Sr$_8$Pd$_2$N (C2/m, no. 12); ML-r2SCAN+rVV10; ε$_1$ at 633 nm: -3.6
Al$_2$Zn$_3$Ag$_8$Ru$_5$Au$_{12}$ (Fmm2, no. 42); ML-r²SCAN; ε$_1$ at 633 nm: -8.9